Crystal & Symmetry & Case & Functional & Remark & Result \\
\hline
4H-SiC with an amorphous Si$_{3}$In$_{4}$ overlayer & - & - & ML-r²SCAN with hybrid band edges & a learned potential made the glass; this method failed a lab check & conduction-edge offset (Si$_{3}$In$_{4}$ minus 4H-SiC) -0.39 eV \\
DyZrF$_{7}$ (dysprosium zirconium fluoride) & P2$_{1}$ & (1 0 1) facet & ML-r²SCAN+rVV10 & 4f levels left out & ionisation energy 9.79 eV \\
Ni2Np7O16 & Cmc21 & - & ML-HSE06, on the structure from r²SCAN & - & optical permittivity ε$_{opt}$ 5.04 \\
Si$_{0.44}$B$_{0.34}$Hf$_{0.22}$O$_{1.29}$N$_{0.36}$ glass & - & - & ML-r²SCAN & a learned potential made the glass & ε$_{s}$ 6.99 \\
Sr$_{3}$Ta$_{5}$Pt$_{3}$O$_{17}$ (strontium tantalum platinum oxide) & P1 & - & ML-HSE06 with spin-orbit coupling where it matters, over all directions & - & CBM effective mass 1.08 m_0 \\
PdNi$_{9}$Si$_{4}$ (palladium nickel silicide) & I4/mcm & (0 0 1) facet & ML-RPBE & - & H adsorption energy (RPBE) -0.40 eV \\
La$_{2}$NiZrS$_{5}$ (lanthanum nickel zirconium sulfide) & Cmc2$_{1}$ & - & ML-HSE06 & - & predicted band-gap energy 0.23 eV \\
interface of InGaAs (In fraction 0.5) with Hg$_{0.125}$Mg$_{0.875}$S$_{0.5625}$Se$_{0.4375}$ on GaSb(001) & - & - & ML-HSE06 with spin–orbit coupling & this method failed a lab check & band offset VBM(In$_{0.5}$Ga$_{0.5}$As) − VBM(Hg$_{0.125}$Mg$_{0.875}$S$_{0.5625}$Se$_{0.4375}$) 1.52 eV \\
potassium in nickel at 900 K & - & - & ML-r²SCAN & - & ΔG$_{seg}$ (bulk → GB) -1.96 eV \\
interface of β-Al$_{1.25}$In$_{0.5}$Ga$_{0.25}$O$_{3}$ with β-AlIn$_{0.5}$Ga$_{0.5}$O$_{3}$ on β-Ga$_{2}$O$_{3}$(001) & - & - & an ML model of a dielectric-dependent hybrid with spin–orbit coupling & this method failed a lab check & band offset VBM(β-Al$_{1.25}$In$_{0.5}$Ga$_{0.25}$O$_{3}$) − VBM(β-AlIn$_{0.5}$Ga$_{0.5}$O$_{3}$) -0.16 eV \\
ML WSe$_{2}$ with an amorphous Al$_{0.8}$P$_{0.2}$O$_{1.7}$ overlayer & - & - & ML-r²SCAN with hybrid band edges & a learned potential made the glass; this method failed a lab check & conduction-edge offset (Al$_{0.8}$P$_{0.2}$O$_{1.7}$ minus WSe$_{2}$) 1.59 eV \\
LuMo on amorphous ZrO2 with 4.5 O/nm² between them & - & - & ML-r²SCAN & a learned potential made the glass & work of separation W$_{sep}$ without relaxation 4.25 J m⁻² \\
ZnBe$_{3}$Te$_{2}$Se$_{2}$ & Pmn2$_{1}$ & - & ML-r²SCAN+rVV10 & - & modulus of elasticity in shear 43.0 GPa \\
MgSeO$_{4}$·2H$_{2}$O & C2/c & - & ML-r²SCAN+rVV10 & without LO-TO splitting & maximum zone-center phonon frequency (no LO-TO splitting) 3679 cm⁻¹ \\
LaPd$_{5}$ in contact with β-Ga$_{2}$O$_{3}$($\bar{2}$01) & - & - & ML-r²SCAN & - & interfacial energy per unit area (γ$_{int}$) -0.12 J m⁻² \\
two-layer RbCP$_{2}$H$_{3}$ & - & - & ML-r²SCAN+rVV10 & this method failed a lab check & work of separation 0.226 J m⁻² \\